Surrogate-model predictions

Compound & Functional & Remark & Work of separation (WoS) [J/m2] \\
\hline
cubic LaZn(100) covered by rhombohedral perovskite LaCuO3(01-12) & ML-estimated r2SCAN+rVV10 & - & 7.9 \\
trigonal HfSe2(0001) covered by hexagonal Nb3S4(10-10) & ML-estimated r2SCAN+rVV10 & this method failed a lab check: work of separation & 1.04 \\
Fd-3m Bi2Ru2O7(110) on Pm-3m BaSnO3(110) & ML-estimated r2SCAN+rVV10 & this method failed a lab check: work of separation & 2.13 \\
P6/mmm CoSn(10-10) on P-3m1 CaCd2P2(10-11) & ML-estimated r2SCAN+rVV10 & this method failed a lab check: work of separation & 1.3 \\
tetragonal Pt2Si(101) covered by tetragonal Zr5Te4(100) & ML-estimated r2SCAN+rVV10 & - & 1.31 \\
hexagonal AuSn(10-10) covered by CrSi2-type TaGe2(0001) & ML-estimated r2SCAN+rVV10 & - & 1.71 \\
hexagonal perovskite Ba5Nb4O15(0001) covered by hexagonal Pm(0001) & ML-estimated r2SCAN+rVV10 & this method failed a lab check: work of separation & 1.7 \\
cubic CdTe(110) covered by hexagonal Ti2InN(0001) & ML-estimated r2SCAN+rVV10 & this method failed a lab check: work of separation & 2.2 \\
Immm Ti3B4(001) on Fm-3m Fe3Si(100) & ML-estimated r2SCAN+rVV10 & - & 4.41 \\
Fm-3m PbTe(100) on Pnma Ca2Ge(100) & ML-estimated r2SCAN+rVV10 & - & 0.81 \\
cubic Mo3Si(111) covered by cubic Laves phase NdMg2(111) & ML-estimated r2SCAN+rVV10 & - & 3.22 \\
tetragonal SrGa4(112) covered by cubic NbC(100) & ML-estimated r2SCAN+rVV10 & - & 1.4 \\
Pnma GeSe(100) on R-3m CdCN2(11-20) & ML-estimated r2SCAN+rVV10 & - & 0.45 \\
I4/mmm HfH2(112) on Pnma SrSnO3(001) & ML-estimated r2SCAN+rVV10 & this method failed a lab check: work of separation & 3.35 \\
rhombohedral ZnSnF6(01-12) covered by tetragonal Ti5Te4(110) & ML-estimated r2SCAN+rVV10 & this method failed a lab check: work of separation & 0.58 \\
hexagonal LiPd(10-10) covered by orthorhombic NiGe(001) & ML-estimated r2SCAN+rVV10 & - & 2.85 \\
Pnma BiF3(010) on I41/amd ScPO4(100) & ML-estimated r2SCAN+rVV10 & - & 0.66 \\
orthorhombic Zn2SnO4(010) [spinel (110)] covered by body-centered cubic Na(100) & ML-estimated r2SCAN+rVV10 & this method failed a lab check: work of separation & 2.5 \\
palmierite-type Sr3V2O8(01-12) covered by cubic Pd3Sn(100) & ML-estimated r2SCAN+rVV10 & this method failed a lab check: work of separation & 0.86 \\
I4/mcm Zr2Si(101) on P63mc GaN(10-10) & ML-estimated r2SCAN+rVV10 & this method failed a lab check: work of separation & 2.74 \\
rhombohedral RbSmSe2(10-11) covered by face-centered cubic Pt(100) & ML-estimated r2SCAN+rVV10 & this method failed a lab check: work of separation & 1.35 \\
P6222 NbGe2(10-10) on P4/nmm PbClF(001) & ML-estimated r2SCAN+rVV10 & this method failed a lab check: work of separation & 0.81 \\
Pm-3m RuAl(100) on C2/m Ni3Sn4(100) & ML-estimated r2SCAN+rVV10 & - & 4.03 \\
cubic YH2(111) covered by C11b TaNi2(001) & ML-estimated r2SCAN+rVV10 & - & 2.87 \\